ML estimates for known or invented materials.

Y2Ti5Ge2 (space group Cmce) by ML-r²SCAN => ωp 1.63 eV
ordered Hf0.125Ti0.875O2 (space group P-42m, no. 111) by ML-HSE06 => predicted energy gap 3.83 eV
SbTeSe4 (space group P-1, no. 2), I-on-Se substitution, defect formation energy minimized over growth conditions by ML-r2SCAN+rVV10 with HSE06 band edges (remark: further charges may be stable) => midgap formation energy 1.20 eV
non-crystalline La0.39As0.04Te0.57 by ML-r2SCAN with HSE06's shift (remark: a learned potential made the glass; this method failed a lab check) => predicted Tauc band gap 1.82 eV
NiZn2Al (space group Cmcm, no. 63) by ML-r²SCAN => shear elastic modulus 58 GPa
non-crystalline Si0.14Sb0.22Se0.64 by an ML model of a learned potential => mass density 4.30 g cm⁻³
SrB2Ge2O8 (space group C2/c, no. 15) by ML-r²SCAN => hole mass 13.1 mₑ
a-SiO2/a-HfO2 heterostructure with a ternary oxide interlayer of 75 cation% Al and 25 cation% Ga by ML-r²SCAN (remark: a learned potential made the glass; this method failed a lab check; the HfO2 is largely crystalline) => ΔVT 0.195 V
Ti6NiSb(211) surface (space group Pm-3, no. 200) by ML-r²SCAN => electron work function 3.66 eV
HfOs/ZnO(000-1) stack by ML-r2SCAN with HSE06 band edges (remark: this method failed a lab check) => electron Schottky barrier 0.25 eV
1L MoSSe (S side down)/HfSiS interface by ML-r2SCAN+rVV10 with HSE06 band edges (remark: this method failed a lab check) => electron Schottky barrier 0.48 eV
YBO3(10-12) surface (space group P6_322, no. 182) by ML-r²SCAN => ionization potential (IP) 5.98 eV
CuAlSe2(110)/zinc-blende AlN(110) by ML-r2SCAN+rVV10 (remark: this method failed a lab check) => interfacial work of separation 1.22 J/m²
HoMnO4 (space group I41/amd) by ML-r²SCAN (remark: without LO-TO splitting) => highest Γ-point phonon frequency 874 cm⁻¹
Bi8V7MoO32 (space group C2, no. 5), interstitial Mo (Mo_{i}) diffusion, ion charge: 2, path: the easiest by ML-r2SCAN on a learned potential's paths => migration energy barrier 1.28 eV
Zr(0001)/CoSn2(101) by ML-r2SCAN+rVV10 (remark: this method failed a lab check) => interfacial work of separation 2.98 J/m²
Y3Ir2Al9 (space group Immm, no. 71) by ML-r²SCAN => shear elastic modulus 76 GPa
non-crystalline SiTaOxNy (Si:Ta = 90:10, O:N = 84:16) by ML-r²SCAN (remark: a learned potential made the glass) => ΔE_form -2.54 eV/atom
Cu8SnTe6 (space group Pmn2_1, no. 31) by ML-HSE06 => predicted energy gap 0.53 eV
Cu3Al2AsO6 (space group R-3c, no. 167) by ML-GW (G0W0 from r2SCAN) => predicted energy gap 2.17 eV
amorphous La44Si32Zr24 oxynitride with 39% N by ML-r2SCAN with HSE06's shift (remark: a learned potential made the glass; this method failed a lab check) => predicted Tauc band gap 3.61 eV
Li2UTeO7 (space group Imma, no. 74) by ML-r²SCAN => shear elastic modulus 60 GPa
FeB16Pd7C16 (space group P4/mbm), (101) surface by ML-r²SCAN => electron work function 4.92 eV
LaTa2Ir2 (space group I4/mmm, no. 139) by ML-r²SCAN => bulk modulus K 168 GPa
PbSnO3/Sr0.5Pb0.5Zr0.25Ti0.75O3 heterostructure (substrate: SrHf0.5Ti0.5O3(001)) by an ML model of a dielectric-dependent hybrid + spin-orbit coupling (remark: this method failed a lab check) => electron barrier from PbSnO3 into Sr0.5Pb0.5Zr0.25Ti0.75O3 -0.11 eV
RbRhO2 (space group R-3m) by ML-r²SCAN => static dielectric constant 9.9
Sr5BaGa2Al10O24 (space group C2, no. 5), carriers: electrons by ML-HSE06 with spin-orbit coupling where it matters, over all directions => conduction-band effective mass 0.43 mₑ
Al6BiP5 (space group P6_3mc, no. 186), O-on-P substitution, defect formation energy minimized over growth conditions by ML-r2SCAN+rVV10 with HSE06 band edges (remark: further charges may be stable) => midgap formation energy 2.41 eV
C6H2KN3O7 (space group P1, no. 1) by ML-r2SCAN+rVV10 => hole mass 7.3 mₑ
CrAgAu6 (space group P4/mmm, no. 123) by ML-r²SCAN => predicted energy gap 0.00 eV
a-Zr0.52Mo0.2B0.28 by ML-r²SCAN (remark: a learned potential made the glass) => mass density 6.86 g cm⁻³
La7In17Ag35Rh5 (space group C2, no. 5) by ML-r²SCAN => ωp 2.77 eV